{"compound": "(001)-oriented CsLa2OsO6 surface", "space_group": "P21/c", "system": "from the bulk band edges", "method": "ML-HSE06 hybrid DFT", "ionization energy [eV]": 2.61}
{"compound": "amorphous Al44Si13S43", "method": "ML-r2SCAN+rVV10", "remark": "a learned potential made the glass", "formation energy [eV/atom]": -0.78}
{"compound": "Im-3m Ta(110) on P3121 GaAsO4(0001), fit 3", "method": "ML-r2SCAN+rVV10", "remark": "this method failed a lab check", "work of separation [J/m²]": 3.44}
{"compound": "O in the Ni matrix (T = 700 K)", "method": "ML-r2SCAN meta-GGA", "free energy of segregation to grain boundaries [eV]": -1.29}
{"compound": "cubic Ag(111) contact to monoclinic Lu2WO6(100)", "method": "ML-r2SCAN+rVV10 with HSE06 band edges", "remark": "this method failed a lab check", "electron barrier [eV]": 1.04}
{"compound": "Cu3Au(111)/SnO monolayer contact", "method": "ML-r2SCAN+rVV10", "unrelaxed work of separation [J/m²]": 1.19}
{"compound": "SrSnS3", "space_group": "Pnma", "system": "Sr-site Tb (Tb(Sr))", "method": "ML-r2SCAN with HSE06 band edges", "remark": "further charges may be stable; 4f levels left out", "transition level above valence band (+1/0) [eV]": 1.60}
{"compound": "TaW3", "space_group": "Immm", "method": "ML-r2SCAN meta-GGA", "mean linear thermal expansion at 300 K [ppm/K]": 4.5}
{"compound": "(10-14)-oriented Ra3S2 surface", "space_group": "R32", "method": "ML-RPBE", "adsorption energy of H by RPBE [eV]": -0.42}
{"compound": "crystalline MoV in contact with amorphous Al2O3, with 7 O/nm² at the interface", "method": "ML-r2SCAN meta-GGA", "remark": "a learned potential made the glass; this method failed a lab check", "effective work function [eV]": 4.70}
{"compound": "V3Nb in contact with amorphous Al2O3", "method": "ML-r2SCAN meta-GGA", "remark": "a learned potential made the glass", "unrelaxed work of separation [J/m²]": 3.11}
{"compound": "amorphous yttrium silicon oxynitride (Y0.71Si0.29O1.279N0.244)", "method": "ML-r2SCAN meta-GGA", "remark": "a learned potential made the glass", "estimated gap with tail states [eV]": 3.50}
{"compound": "C2H14NiF8N2O4Ra2", "space_group": "P-1", "method": "ML-r2SCAN+U+rVV10", "bulk modulus [GPa]": 35.2}
{"compound": "SrAg2O2", "space_group": "I41/amd", "system": "temperature: 300 K", "method": "ML-r2SCAN meta-GGA", "isotopically pure lattice thermal conductivity [W/(m K)]": 1.66}
{"compound": "Rb3ZrIn3FeNi3I24", "space_group": "P-1", "method": "ML-r2SCAN+U", "formation energy [eV per atom]": -0.80}
{"compound": "PrZnBi2", "space_group": "P4/nmm", "method": "ML-r2SCAN+rVV10", "remark": "4f levels left out", "estimated band gap [eV]": 0.00}